Surrogate-model predictions

Q: What does ML-predicted r2SCAN give for N diffusing interstitially in bixbyite Sc₂O₃ (charge state +1)?
A: The migration barrier is 1.75 eV.

Task: estimate the surrogate HSE06 result for interstitial F paired with Ti replacing Al in theta-Al₂O₃ (remark: shallow levels aren't counted).
Answer: ε(0/-1) − Ev 4.37 eV

Q: What does ML-predicted HSE06 give for Sn replacing Zn paired with Ga replacing Zn in B4 ZnO (remark: shallow levels aren't counted)?
A: The ε(+2/+1) − Ev is 2.09 eV.

Q: What does ML-estimated HSE06 give for interstitial Ni paired with an O vacancy in monoclinic ZrO₂?
A: The pairing energy (Fermi level at the host's own trapped hole's level, > 0 is attractive) is -1.04 eV.

Q: What does surrogate HSE06 give for a La vacancy paired with B replacing La in A-type La₂O₃ (remark: shallow levels aren't counted)?
A: The ε(+1/0) − Ev is 0.9 eV.

Q: What does ML-predicted HSE06 give for N replacing O paired with N replacing O in m-HfO₂ (remark: shallow levels aren't counted)?
A: The Ec − ε(+4/+3) is 4.41 eV.

Task: estimate the surrogate HSE06 result for Ag diffusing interstitially in rock-salt MgO (charge state 0).
Answer: migration barrier 0.34 eV

Task: estimate the surrogate r2SCAN result for W migration by the interstitial mechanism in SiC [P63mc] (4H, charge +1).
Answer: migration barrier 2.51 eV

Task: estimate the surrogate HSE06 result for interstitial Na paired with interstitial K in α-quartz SiO₂ (remark: shallow levels aren't counted).
Answer: ε(+2/0) − Ev 5.13 eV

Task: estimate the ML-predicted r2SCAN result for diffusion of N-site Te via N vacancies in wurtzite AlN (charge state +4).
Answer: migration barrier 3.44 eV

Q: What does ML-estimated HSE06 give for a substitutional Sn dopant paired with a substitutional Au dopant in diamond cubic Si [Fd-3m, cubic] (remark: shallow levels aren't counted)?
A: The ε(0/-1) − Ev is 0.67 eV.

Q: What does ML-HSE06 give for interstitial Cl next to interstitial Ga in wurtzite GaN [P63mc]?
A: The pairing energy (EF at the CBM, > 0 is attractive) is 1.29 eV.